Machine-learning estimates (not calculations).

Calculations on the O self-interstitial (O_{i}) in In6MoO12 (R-3, #148) with ML-r²SCAN with HSE06 band edges (remark: further charges may be stable) yield a (1+/0) defect level above the top of the valence band of 1.45 eV. Calculations on YbY4Au(100) (F-43m, #216) with ML-r2SCAN yield a surface energy per unit area of 1.02 J/m². With ML-r²SCAN with HSE06 band edges, we obtain for a NiZn/AlGaN2(0001) Schottky junction (remark: this method failed a lab check) a barrier height ΦBn of 1.74 eV. Calculations on BaSrV2O6 (P6_3/mmc, #194) with ML-r2SCAN (remark: without LO-TO splitting) yield a maximum zone-center phonon frequency (no LO-TO splitting) of 785 cm⁻¹. With ML-r²SCAN+U, we obtain for Ta2Fe3W2O15 (Cmm2, #35) an effective mass of holes of 11.1 m_0. With ML-r2SCAN, we obtain for Cu2Zr2O5 (Immm, #71) a static εr of 20.3. With ML-HSE06, we obtain for Zn(NH2)F(121) (I2_12_12_1, #24) (from the bulk band edges) an ionization potential (IP) of 7.66 eV. With ML-r²SCAN+rVV10, we obtain for NaLaTe2(10-11) (R-3m, #166) a surface energy per unit area of 0.56 J/m².